| crystal | space group | system | functional | remark | result |
|---|---|---|---|---|---|
| tetragonal Al2Sr3O6 | I4/mmm | (101) slab | ML-r2SCAN | - | ionization potential 4.49 eV |
| amorphous Si18.4Sr14.5Al6.3O60.8 | - | - | an ML model of a learned potential | - | density 3.28 g/cm³ |
| triclinic Rh3Ru6Fe6Ba7O44 | P1 | (011) slab | ML-r2SCAN | - | work function 5.54 eV |
| W(110)/Ni2Si(210) stack | - | - | ML-r²SCAN+rVV10 | this method failed a lab check | work of separation 4.84 J/m² |